crystal & space group & method & reflectance (633 nm) [%] \\
\hline
NiAu2Zn & P4mm & ML-DFT (r2SCAN) & 64.5 \\